# A fitted model's guesses for real and hypothetical materials

compound	symmetry	method	predicted direct band gap with SOC [eV]
K2ThI7Br	P-1	ML-DFT-HSE06	2.27